Pt21Co2GaNbMn3 [I-4] was studied in ML-r2SCAN meta-GGA, where its heat of formation with spin-orbit effects included equals -0.40 eV/atom. Within ML-r2SCAN+U, Ti2In4HgO10 [P4mm] (at 300 K) is found to have a Wigner coherence term as a percentage of total κL of 17.7. Au6K4S5 [P31m] was studied in ML-r2SCAN+rVV10 and r2SCAN, where its largest thin-film piezoelectric coefficient e31,f equals 0.064 C m⁻². Ba7OsB6O18 [R-3] was studied in ML-r2SCAN meta-GGA, where its splitting between the top valence band and the next same-spin band equals 0.621 eV. Within ML-r2SCAN + SOC, Zr6Gd4Ca3Sr3O24 [Imm2] is found to have a spin-splitting parameter α of the valence band of 0.0699 eV Å. MgPdIn [F-43m] was studied in ML-r2SCAN+rVV10, where its atomization energy per atom with SOC equals 3.39 eV/atom. Within ML-r2SCAN meta-GGA, Fe6B7O [P-43m] is found to have a colour parameter L* of 76.6. ZrFe2Ga9 [I41/amd] was studied in ML-r2SCAN meta-GGA, where its smallest eigenvalue of the unscreened plasma frequency tensor equals 1.82 eV. Within ML-r2SCAN meta-GGA, InZrN [P4/nmm] is found to have a universal anisotropy index A^U of 3.3. Within ML-r2SCAN meta-GGA, MgPbO3 [P321] is found to have a ZPVE of 63.1 meV/atom. MoBiO4 [C2/c] was studied in ML-r2SCAN+rVV10, where its lateral contraction ratio ν equals 0.294. Within ML-r2SCAN+U and HSE06, MgV2O10P2 [Fdd2] is found to have a sum of IR intensities of 16564 km/mol. Within ML-r2SCAN meta-GGA, Cu3Sr2Si5 [P2] is found to have a stiffness matrix element C66 of 55.0 GPa. Zr3PdAl3Ge2 [P-62m] was studied in ML-r2SCAN meta-GGA, where its resistivity–mean free path product along the worst axis equals 28.2 ×10⁻¹⁶ Ω m². Within ML-HSE06 hybrid DFT, BiGaPt2Zr2 [I-42d] is found to have a predicted E_gap with SO coupling of 1.17 eV. Within ML-r2SCAN+rVV10, LaCa5Te6 [C2/m] is found to have a ρλ product along the best axis of 41.2 ×10⁻¹⁶ Ω m². CaMgIrGa2 [P4/mmm] was studied in ML-r2SCAN meta-GGA, where its plasma frequency along the direction where it is highest equals 3.60 eV. CuCdO2 [R-3m] was studied in ML-r2SCAN + SOC, where its SOC-induced conduction-band spin splitting equals 0.0 meV. Within ML-r2SCAN+rVV10, AlGaSe3 [Cm] is found to have a V/N of 24.6 Å^3/atom. Within ML-r2SCAN+rVV10 shifted to the HSE06 gap, Ca4Ag2SbPbBr9 [Pnc2] is found to have a refractive index at 589 nm for light polarized along c of 2.38. Within ML-r2SCAN+rVV10 with HSE06 band edges, the InSe(0001) [P-6m2]/monoclinic Ga2O3(100) interface is found to have a band offset CBM(film) − CBM(substrate) of -0.69 eV. Within ML-r2SCAN meta-GGA, SmRbP2S6 [P2_1] is found to have a max. polar LO freq. of 662 cm^-1. Within ML-r2SCAN+rVV10, O18H20I6N2Rh2 [P-1] is found to have an elastic modulus (E) of 31.5 GPa. Within ML-r2SCAN meta-GGA, CaTa2N4 [Cc] is found to have a highest electromechanical coupling constant K² (thickness mode) of 26.53 %.